- amorphous Hf₀.₉Ge₀.₁OxNy (N/(N+O) = 0.25): ML-r2SCAN+rVV10 (remark: a learned potential made the glass) mass density ρ_m 9.4 g/cm³